{"formula": "Al2O9Si3", "sg": "P63/m", "xc": "ML-DFT (r2SCAN)", "⟨ω_ph⟩ [cm^-1]": 549}
{"formula": "Ag3S2Te2V", "sg": "Cmm2", "xc": "ML-DFT (r2SCAN)", "highest piezoelectric d constant for shear deformation [pC/N]": 20.6}
{"formula": "Bi2MnRuS8", "sg": "Cmmm", "xc": "ML-r2SCAN+U", "maximum integrated spin magnetization within an atomic sphere [Bohr magnetons]": 3.69}
{"formula": "Cs2Si2Se2S5", "sg": "C2/c", "case": "at 300 K", "xc": "ML-r2SCAN+rVV10", "median phonon group velocity (heat-carrying modes) [km s⁻¹]": 1.40}
{"formula": "Ca3O30Pb5Sc10Sr2", "sg": "P-1", "xc": "ML-r2SCAN+SOC", "magnitude of the valence-band spin splitting [meV]": 0.00}
{"formula": "ordered Si3In0.75Al0.25", "sg": "P4/mmm", "xc": "ML-DFT (r2SCAN)", "maximum Drude plasma frequency [eV]": 5.10}
{"formula": "CaHfSb", "sg": "P4/nmm", "xc": "ML-r2SCAN+rVV10", "theoretical density [g/cm³]": 7.31}
{"formula": "PtSn2Sr6Te4", "sg": "Cc", "xc": "ML-r2SCAN shifted to the HSE06 gap", "real part of the refractive index for E ∥ c at 589 nm": 3.38}
{"formula": "FMn2O3", "sg": "Amm2", "xc": "ML-r2SCAN+U", "vibrational free energy at 50 K [meV atom⁻¹]": 71.7}
{"formula": "Ho3BO6", "sg": "Cmc21", "xc": "ML-DFT (r2SCAN)", "highest electromechanical coupling k² in the thickness-shear mode [%]": 2.5}
{"formula": "Au2SiY", "sg": "P63/mmc", "xc": "ML-DFT (r2SCAN)", "Im ε_inter at ħω = 0.5 eV": 39.8}
{"formula": "B6CMn", "sg": "Amm2", "case": "(111) slab", "xc": "ML-DFT (r2SCAN)", "predicted E_g,surf [eV]": 0.00}